Estimated by a model fitted to DFT

Within surrogate r²SCAN+rVV10, a hexagonal Zr5Al3C(10-10)/hexagonal Hf5Ge3(10-10) junction is found to have a work of separation of 4.2 J/m².
Within surrogate r²SCAN+rVV10, P6/mmm YB2(10-10) on Cmcm HfSi2(021) is found to have a work of separation of 3.6 J/m².
Within surrogate r²SCAN+rVV10, a Cu(111)/B-terminated rhombohedral MoB2-type MoB2(0001) stack (remark: this method has passed no lab check, and failed one on pairs that react) is found to have a work of separation of 3.2 J/m².
I41md TaP(103) on Fm-3m Ni(100) was studied in surrogate r²SCAN+rVV10, where its work of separation equals 3.9 J/m².
Within surrogate r²SCAN+rVV10, a cubic CdSe(110)/rhombohedral NdAlO3(11-20) junction is found to have a work of separation of 0.7 J/m².
a hexagonal ZrNi3(0001)/CsCl-type PrCd(111) junction was studied in surrogate r²SCAN+rVV10, where its work of separation equals 3 J/m².
Within surrogate r²SCAN+rVV10, a fluorite-type PtIn2(111)/α-Ti3AlC2(0001) junction is found to have a work of separation of 2.9 J/m².
a cubic LaRu2(111)/monoclinic Pd7Se2(100) junction was studied in surrogate r²SCAN+rVV10, where its work of separation equals 3.5 J/m².
Within surrogate r²SCAN+rVV10, a TiSi2(001) [Fddd]/cubic LaMg(110) junction is found to have a work of separation of 2.3 J/m².
a CsCl-type TmTl(110)/NaTl-type LiGa(111) junction was studied in surrogate r²SCAN+rVV10, where its work of separation equals 1.3 J/m².
Within surrogate r²SCAN+rVV10, an orthorhombic Cu3Sn(021)/cubic TiRu(111) junction is found to have a work of separation of 3.7 J/m².
P63/mmc Lu(0001) on C2/c Ta2O5(100) was studied in surrogate r²SCAN+rVV10 (remark: this method failed a lab check: work of separation), where its work of separation equals 2.9 J/m².
a cubic Si(110)/hexagonal CuScO2(11-22) junction was studied in surrogate r²SCAN+rVV10, where its work of separation equals 1.9 J/m².
Pm-3m VIr3(100) on Pmmn Cu3Sn(001) was studied in surrogate r²SCAN+rVV10, where its work of separation equals 4 J/m².
Within surrogate r²SCAN+rVV10, R-3m Sb(0001) on F-43m InP(111)A (remark: this method failed a lab check: work of separation) is found to have a work of separation of 0.5 J/m².
a cubic VN(100)/tetragonal Ba2CaWO6(110) junction was studied in surrogate r²SCAN+rVV10 (remark: this method failed a lab check: work of separation), where its work of separation equals 2.1 J/m².